Estimates, from a fitted model

ML-estimated highest zone-centre phonon frequency [cm⁻¹]:
Na3LaI6: 164
As2 Ba1 Zr1: 232
C3 N6 Sc2: 2267
Ba2MnH4I2O4: 2468
LiBr$_{0.15}$Cl$_{0.85}$: 238
monoclinic As2 I24 Mn3 O8 S12 (space group P2/c): 811
CsGdSe2O8: 937
B2 Cs1 Ni1: 1109
SbSe: 199
As1 Sr2 Te4: 216
Br6 Cl12 Mn1 Rb8 Sn2: 299
Rb6Tl2Ge3 (space group C2/c): 206
CeAl3(BO3)4: 1361
CaMg$_{0.86}$Fe$_{0.14}$SiO$_4$: 976
RbB3 (space group I4/mcm): 1375
triclinic Cu1 Li2 O8 Te2 (space group P-1): 817
P2 Sn1: 392
LiAlS2: 466
Ag2 Mo1 Se4: 338
triclinic Mg1 O8 Rb2 W2 (space group P-1): 969
Al3 Gd10 Rh1: 212
Ba$_2$As$_{1.77}$P$_{0.23}$O$_7$: 982
KSb$_{0.8}$Se$_{0.2}$S$_5$: 453
NdFe3B3.88Mn0.12O12 (space group R32, rhombohedral): 1299